Compound  Space group  Functional  Remark  Result
orthorhombic Nb2TiKSe4F5  Cmc21, No. 36  ML-r2SCAN+rVV10  -  effective mass of holes 2.56 m_e
monoclinic C4H10HgS2  C2/c, No. 15  ML-r2SCAN meta-GGA  -  clamped-ion permittivity ε_∞ computed with the r2SCAN functional 3.21
glassy SiPbGeOx (Si:Pb:Ge = 58:33:9)  -  ML-r2SCAN+rVV10  a learned potential made the glass  ρ 4.62 g/cc
trigonal GaRu2CaP  P-3m1, No. 164  ML-r2SCAN meta-GGA  -  E_f -0.63 eV atom⁻¹